Approximate values: calculated results with some random noise added.

In the case of a Sc–Ge defect pair (ScSi–GeSi) in 4H-silicon carbide, the pairing energy (positive = bound) for Fermi level at the conduction band minimum from approximate HSE is 0.17 eV.
[approximate HSE] The pairing energy (positive = bound) for Fermi level in the middle of the gap for an In–Be defect pair (InGa–BeGa) in gallium(III) arsenide is -0.29 eV.
The approximate r²SCAN pairing energy (positive = bound) for Ca$_{Al}$′ + Zr$_{Al}^{×}$ -> (Ca$_{Al}$–Zr$_{Al}$)′ for a Zr–Ca defect pair (ZrAl–CaAl) in aluminum nitride is about -0.1 eV.
Note on Si on Sb's site next to a vacancy of Ga in zinc-blende GaSb (F-43m) (remark: Si_Sb–v_Ga can rearrange into a lower defect): pairing energy (positive = bound) for Fermi level in the middle of the gap with approximate HSE is -0.48 eV.
Here the pairing energy (positive = bound) for Lu$_{Hf}$′ + S$_{O}^{••••••}$ -> (Lu$_{Hf}$–S$_{O}$)$^{•••••}$ for Lu on Hf's site next to S on O's site in monoclinic HfO2 (P21/c) (remark: the host may rearrange around Lu_Hf–S_O(+5); Lu_Hf–S_O(+5) may not be converged; the host may rearrange around S_O(+6); S_O(+6) may not be converged; a level of Lu_Hf–S_O may be missing) is given by approximate r²SCAN as 1.88 eV.
The entry for Y on Hf's site next to interstitial H in HfSiO4 (I41/amd) records the approximate r²SCAN pairing energy (positive = bound) for Y$_{Hf}$′ + H$_{i}^{•}$ -> (Y$_{Hf}$–H$_{i}$)$^{×}$ as 0.13 eV.
[approximate HSE] The pairing energy (positive = bound) for O$_{N}$′ + v$_{N}$′ -> (O$_{N}$–v$_{N}$)′′ for O on N's site next to a vacancy of N in Si2N2O (Cmc21) (remark: v_N can rearrange into a lower defect) is 0.47 eV.
If you need the pairing energy (positive = bound) for Hf$_{Si}^{×}$ + N$_{O}^{×}$ -> (Hf$_{Si}$–N$_{O}$)$^{×}$ for Hf on Si's site next to N on O's site in alpha-quartz SiO2 (P3221), approximate r²SCAN gives about -0.2 eV.
Method: approximate HSE; property: pairing energy (positive = bound) for Fermi level at the conduction band minimum; structure: a F–F defect pair (FO–FO) in rhombohedral perovskite lanthanum aluminum oxide; value: 0.2 eV.
The pairing energy (positive = bound) for Fermi level in the middle of the gap that approximate HSE assigns to a Sr–N defect pair (SrHf–NO) in monoclinic hafnium dioxide is -0.87 eV.
With the approximate PBE0 functional, the pairing energy (positive = bound) for C$_{O}^{••}$ + Nb$_{Hf}^{•}$ -> (C$_{O}$–Nb$_{Hf}$)$^{•••}$ for a Nb–C defect pair (NbHf–CO) in monoclinic hafnium dioxide (P2$_{1}$/c, monoclinic) works out to 0.59 eV.
Approximate HSE | a vacancy–F defect pair (VTi–FO) in anatase titania (I4$_{1}$/amd, tetragonal) | pairing energy (positive = bound) for Fermi level at the conduction band minimum | 1.07 eV
